Surrogate-model predictions

{"compound": "fcc Al(100)/hexagonal PtSb(10-10)", "method": "estimated r2SCAN+rVV10", "work of separation [J/m²]": 1.5}
{"compound": "fcc Ac(111)/orthorhombic CrSBr(001)", "method": "estimated r2SCAN+rVV10", "remark": "this method failed a lab check: work of separation", "work of separation [J/m²]": 0.6}
{"compound": "hexagonal Mn5Ge3(10-10)/orthorhombic Nb2C(100)", "method": "estimated r2SCAN+rVV10", "work of separation [J/m²]": 3.1}
{"compound": "Imm2 Cu2GeTe3(101) on I4/mmm TiGa3(112)", "method": "estimated r2SCAN+rVV10", "work of separation [J/m²]": 1.4}
{"compound": "P-4m2 HgCdTe2(100) [zincblende (110)] on I-42d AgInSe2(101)", "method": "estimated r2SCAN+rVV10", "work of separation [J/m²]": 0.5}
{"compound": "cubic AcH2(111)/rhombohedral Sb2Te3(0001)", "method": "estimated r2SCAN+rVV10", "remark": "this method failed a lab check: work of separation", "work of separation [J/m²]": 1.3}
{"compound": "orthorhombic CrB(021)/cubic Xe(111)", "method": "estimated r2SCAN+rVV10", "remark": "this method failed a lab check: work of separation", "work of separation [J/m²]": 0.2}
{"compound": "Be(0001) deposited on SnO2(101)", "method": "estimated r2SCAN+rVV10", "remark": "this method failed a lab check: a work of adhesion's change between two substrates", "work of separation [J/m²]": 2.8}